Surrogate-model predictions

| Formula | Functional | Remark | W_sep [J/m^2] |
|---|---|---|---|
| hexagonal YGa2(10-11) on top of orthorhombic TaB(001) | ML-estimated r2SCAN+rVV10 | - | 2.98 |
| hexagonal Cr2AlC(0001) on top of rhombohedral Tl2O(0001) | ML-estimated r2SCAN+rVV10 | this method failed a lab check: work of separation | 1.84 |
| W(100) (Pm-3n) on top of cubic ScB12(110) | ML-estimated r2SCAN+rVV10 | - | 5.25 |
| Pnma Nb2C(201) on Pm-3m NbO(100) | ML-estimated r2SCAN+rVV10 | - | 4.73 |
| cubic TmAu(110) on top of cubic TbMg(110) | ML-estimated r2SCAN+rVV10 | - | 1.96 |
| orthorhombic Bi2GeO5(100) on top of tetragonal BaSrTi2O6(100) [perovskite (110)] | ML-estimated r2SCAN+rVV10 | - | 1.63 |
| P63/mmc Ru(10-10) on P-6m2 MoP(10-11) | ML-estimated r2SCAN+rVV10 | - | 5.31 |
| P-421c Pd4Se(110) on F-43m GaAs(100) | ML-estimated r2SCAN+rVV10 | this method failed a lab check: work of separation | 2.57 |